Calculated results with some random noise added

* cubic Y2O3 (space group Ia-3), Ge on Y's site next to interstitial O: approximate hybrid DFT (HSE06) (remark: the host may rearrange around Ge_Y–O_i(+3)) charge-state transition level (3+/2+) referenced to the VBM 0.56 eV
* gallium mononitride (GaN), Ca–Ca defect pair (Ca_{Ga}–Ca_{Ga}): approximate hybrid DFT (HSE06) association energy (Ca_{Ga} (q = -1) + Ca_{Ga} (q = 0) ⇌ (Ca_{Ga}-Ca_{Ga}) (q = -1), positive if bound) 0.61 eV
* carborundum (SiC) (space group P63mc, no. 186), Mn diffusing interstitially, 4H, 1+ charge state: approximate hybrid DFT (HSE06) (remark: The lowest form's or the saddle's largest moves, in the smaller cell and then in HSE06, add up to over 0.8 Å, so HSE06's value is less sure; At the highest saddle the closed shell isn't the lowest electronic state; If the spin changes on the way, to 2 unpaired electrons, the barrier in r2SCAN in the smaller cell could be as low as 3.01 eV; If the spin changes on the way, to 4 unpaired electrons, the barrier in r2SCAN could be as low as 2.41 eV; If the spin changes on the way, to 4 unpaired electrons, the barrier in HSE06 could be as low as 2.28 eV) ΔEm for migration in the (0 0 1) plane 3.27 eV
* monoclinic gallium sesquioxide, Fe–Zn defect pair (Fe_{Ga}–Zn_{Ga}): approximate hybrid DFT (HSE06) association energy (Fe_{Ga} (q = 0) + Zn_{Ga} (q = 0) ⇌ (Fe_{Ga}-Zn_{Ga}) (q = 0), positive if bound) 0.02 eV